Machine-learning estimates, not calculations

compound, symmetry, system, theory, result
β-Si3N4, -, As in place of one Si atom beside Ag on the Si site, estimated HSE06, binding energy (positive if they attract) (Fermi level at the conduction band's bottom) -2.04 eV
Cu2O, Pn-3m, complex of the O vacancy and a F_i interstitial, ML-HSE06, "complex binding energy, v_O(0) + F_i(0) → v_O–F_i(0) 0.94 eV"
zinc-blende ZnSe, -, Sc_Zn-V_Zn pair, ML-HSE06, reaction energy gain for Sc_Zn(+1) + v_Zn(-2) → Sc_Zn–v_Zn(-1) 0.87 eV
silicon, -, Cu at a Si site paired with a Mn atom at an interstitial site, ML-HSE06, binding energy with pair and constituents neutral 2.47 eV
germanium, -, Br_Ge-C_Ge complex, estimated HSE06, binding energy (positive if they attract) (between neutral defects) 0.77 eV
baddeleyite (ZrO2), -, Ga on O's site next to interstitial F, surrogate HSE06, fixed-charge binding energy (q = -1) 1.11 eV
wurtzite ZnO, -, Sn_Zn-Ni_i pair, ML-estimated HSE06, energy gain upon Sn_Zn(+2) + Ni_i(+1) → Sn_Zn–Ni_i(+3) -1.12 eV
bulk hexagonal BN, -, P on N's site next to interstitial H, ML-estimated HSE06, fixed-charge binding energy for P_N(0) + H_i(-1) → P_N–H_i(-1) 0.82 eV
β-Ga2O3, -, extra Li atom between lattice sites as a nearest neighbour of Sc substituting for Ga, surrogate HSE06, pair binding energy for a Fermi level at the conduction band's bottom 0.06 eV
bromellite (BeO), -, In_Be-La_Be complex, ML-predicted HSE06, binding energy (positive if they attract) (between neutral defects) 2.58 eV
bixbyite In2O3, Ia-3, As on O's site next to interstitial Li, ML-predicted HSE06, binding energy (attraction positive) for As_O(-1) + Li_i(+1) → As_O–Li_i(0) 0.62 eV
diamond, -, nearest-neighbor pair of Se replacing a C atom and a Cl_C substitution, ML-HSE06, charge-neutral pair binding energy 4.02 eV
HfZrO4, Pc, "Si replacing a Hf atom beside Fe replacing a Zr atom, an ordered alloy", ML-HSE06, pair binding energy (Fe_Zr(-3) + Si_Hf(-2) → Fe_Zr–Si_Hf(-5)) -0.52 eV
hexagonal La2O3, -, C_La substitutional defect with C occupying one La site as its nearest neighbour, ML-predicted HSE06, pair binding energy at total charge -4 2.57 eV
zinc-blende GaAs, -, Ga_i defect immediately neighbouring the Ni_i defect, ML-HSE06, binding energy (attraction positive) for Ga_i(+1) + Ni_i(0) → Ga_i–Ni_i(+1) 0.37 eV
α-GaN, -, Hf_Ga-Be_i complex, ML-predicted HSE06, binding energy (positive if they attract) (Hf_Ga(+1) + Be_i(+2) + 2 e⁻ → Hf_Ga–Be_i(+1)) -0.18 eV
zinc-blende BAs, -, O substituting for As next to Si replacing an As atom, ML-estimated HSE06, "complex binding energy, O_As(+1) + Si_As(-1) → O_As–Si_As(0) 0.59 eV"
wurtzite AlN, P63mc, As at a N site paired with the Al vacancy, ML-predicted HSE06, binding energy of the pair in charge state +1 5.39 eV
zinc-blende SiGe, F-43m, "Co_i defect adjacent to a single Na interstitial, an ordered alloy", ML-HSE06, charge-conserving binding energy for Co_i(0) + Na_i(+1) + e⁻ → Co_i–Na_i(0) 0.23 eV
InGaZnO4, P2/m, "Mn interstitial beside a F atom occupying an O site, an ordered alloy", ML-HSE06, binding energy in the neutral charge state 0.16 eV
sphalerite ZnTe, -, nearest-neighbour configuration of a vacancy left by a missing Te atom and the Te monovacancy, ML-predicted HSE06, binding energy at E_F = the valence band's top -1.1 eV
orthorhombic Si2N2O, -, Sn on Si's site next to a vacancy of O, ML-HSE06, binding energy (attraction positive) for Sn_Si(0) + v_O(+2) → Sn_Si–v_O(+2) 1.16 eV
4H-SiC, -, extra Co atom between lattice sites adjacent to Pt substituting for Si, ML-predicted HSE06, pair binding energy at total charge +2 0.87 eV
bixbyite Y2O3, -, Cu on Y's site next to Ge on Y's site, ML-predicted HSE06, Fermi-level-dependent binding energy at the conduction band's bottom -0.8 eV
monoclinic HfO2, -, "extra, interstitial fluorine atom beside a copper atom at an interstitial site", ML-predicted HSE06, reaction energy gain for Cu_i(+2) + F_i(0) → Cu_i–F_i(+2) 0.57 eV
α-quartz SiO2, -, nearest-neighbour configuration of the Nb-on-Si substitution and Mg substituting for Si, ML-HSE06, pair binding energy at total charge -2 0.35 eV
anatase TiO2, I41/amd, Ca_Ti-Y_Ti complex, surrogate HSE06, binding energy for E_F pinned at the conduction band's bottom -0.23 eV
cubic Sc2O3, Ia-3, complex of the V_O defect and C on the O sublattice at nearest-neighbour separation, estimated HSE06, binding energy (positive if they attract) (C_O(-1) + v_O(+1) → C_O–v_O(0)) 1.7 eV
zircon-type ZrSiO4, -, Cu atom occupying a Si site paired with Ta at a Si site, estimated HSE06, binding energy evaluated at the valence band's top 0.02 eV
rhombohedral LaAlO3, R-3c, substitutional C on the Al sublattice paired with O in place of one Al atom, surrogate HSE06, binding energy (positive if they attract) (C_Al(+2) + O_Al(+2) → C_Al–O_Al(+4)) 0.37 eV
quartz-type GeO2, -, Mg on Ge's site next to Ti on Ge's site, ML-predicted HSE06, "complex binding energy, Mg_Ge(+1) + Ti_Ge(0) → Mg_Ge–Ti_Ge(+1) 0.91 eV"
2H-MoS2, -, C substituting for S directly beside La at a site normally held by Mo, ML-estimated HSE06, binding energy (positive if they attract) (C_S(0) + La_Mo(0) → C_S–La_Mo(0)) 1.09 eV